Estimates, from a fitted model

Columns: ML-estimated refractive index; ML-estimated high-frequency permittivity
Sr9Cl2O8F16 | 1.47, 2.2
BeAl0.85Ba0.15SiO5H | 1.67, 2.8
NiSc4O7 | 2.08, 4.2
CuC2N2 | 1.80, 3.3
NaSrFe2F9 (P21/c) | 1.48, 2.2
Na3Fe2F9 | 1.44, 2.1
CaIF | 1.85, 3.3
Ba1.98Sr0.02ErSbO6 (Fm-3m) | 1.97, 3.9
Mn2AlZn2P5O18 | 1.65, 2.7
CdSO3 | 1.79, 3.3
Sr2NiS3 | 2.40, 5.9
Tl2V2(SO4)3 | 1.79, 3.3
Na3GaF6 | 1.35, 1.8
InAgPd2F8 | 1.69, 2.8
NaSrGaN2 | 2.28, 5.0
Cr2Si3Ni3O12 | 1.96, 3.7
HoZnB5O10 | 1.74, 3.0
Li9Ti2Mo3O27 | 1.98, 3.7
Ca0.8Mg0.2Ga2Si2O8 | 1.63, 2.6
H6S2 | 1.60, 2.7
AsIO2F8 | 1.43, 2.2
InSeCl | 2.28, 4.9
NaEuI4O12 | 1.92, 3.8
CsHoSi3O8 (P-1) | 1.62, 2.6
Cu0.02Na2.98AsS4 | 2.01, 4.0
KV3CuO9 | 2.06, 4.1
Ca2CBr2O3 | 1.69, 2.9
LiBr0.18I0.82 | 1.92, 3.6
Sb6Te10Pb | 5.75, 46
Sb4Fe2O9 (P21/c) | 2.16, 4.4
Ca2Ti0.95Hf0.05Si2O8 | 1.78, 3.2
LiNb0.85Ta0.15O3 | 2.20, 4.9